β-Al0.25In0.25Ga1.5O3/β-Al1.25Ga0.75O3 on β-Al1.25Ga0.75O3(010) | an ML model of a dielectric-dependent hybrid with spin–orbit coupling (remark: this method failed a lab check) | hole barrier from the first layer into the second 0.1 eV
KTa0.25Sb0.75O3/NaNbO3 on BaSn0.25Ti0.75O3(001) | an ML model of a dielectric-dependent hybrid with spin–orbit coupling (remark: this method failed a lab check) | hole barrier from the first layer into the second -0.5 eV
lead metastannate/BaZr0.5Ge0.5O3 interface (substrate: LaAl0.5Ga0.5O3(001)) | an ML model of a dielectric-dependent hybrid with spin–orbit coupling (remark: this method failed a lab check) | hole barrier from the first layer into the second 0.9 eV
SrSnO3/KTaO3 on KTaO3(001) | an ML model of a dielectric-dependent hybrid with spin–orbit coupling (remark: this method failed a lab check) | hole barrier from the first layer into the second -0.4 eV
KTa0.5Nb0.5O3/potassium niobate interface (substrate: PrScO3(001)) | an ML model of a dielectric-dependent hybrid with spin–orbit coupling (remark: this method failed a lab check) | hole barrier from the first layer into the second -0.1 eV
β-AlGaO3/β-Al1.5In0.5O3 on β-Al0.75Ga1.25O3(010) | an ML model of a dielectric-dependent hybrid with spin–orbit coupling (remark: this method failed a lab check) | hole barrier from the first layer into the second 0.2 eV
barium titanate/LaAl0.25In0.75O3 interface (substrate: BiSc0.25In0.75O3(001)) | an ML model of a dielectric-dependent hybrid with spin–orbit coupling (remark: this method failed a lab check) | hole barrier from the first layer into the second 0.3 eV
LaSc0.75Y0.25O3/NaNb0.75Sb0.25O3 interface (substrate: LaGaO3(001)) | an ML model of a dielectric-dependent hybrid with spin–orbit coupling (remark: this method failed a lab check) | hole barrier from the first layer into the second 0.3 eV
K0.5Na0.5SbO3/SrZrO3 on Ba0.5Sr0.5Zr0.25Sn0.75O3(001) | an ML model of a dielectric-dependent hybrid with spin–orbit coupling (remark: this method failed a lab check) | hole barrier from the first layer into the second 0.1 eV
β-Al0.75In0.25GaO3/β-(Al0.25Ga0.75)2O3 interface (substrate: β-Al0.5In0.25Ga1.25O3(010)) | an ML model of a dielectric-dependent hybrid with spin–orbit coupling (remark: this method failed a lab check) | hole barrier from the first layer into the second -0.1 eV
β-AlIn0.25Ga0.75O3/β-Al0.75In0.5Ga0.75O3 interface (substrate: β-Al0.5Ga1.5O3(−201)) | an ML model of a dielectric-dependent hybrid with spin–orbit coupling (remark: this method failed a lab check) | hole barrier from the first layer into the second -0.4 eV
β-(Al0.25Ga0.75)2O3/β-AlIn0.5Ga0.5O3 interface (substrate: β-Al0.5In0.25Ga1.25O3(010)) | an ML model of a dielectric-dependent hybrid with spin–orbit coupling (remark: this method failed a lab check) | hole barrier from the first layer into the second 0.1 eV